# Learned estimates of DFT results

1. La6GaPd [Pnma]: ML-r2SCAN formation energy from the elements -0.37 eV/atom
2. MgVCd2NiCl12 [P2_1/c]: ML-r²SCAN+rVV10 effective mass (holes) 7.5 m₀
3. CrHfSbO6 [P-31c]: ML-r²SCAN+U electron band mass 1.31 m₀
4. amorphous hafnium zirconium oxynitride (Zr/(Hf+Zr) = 0.23, N/(N+O) = 0.39): ML-r2SCAN (remark: a learned potential made the glass) dielectric constant κ (static) 25.2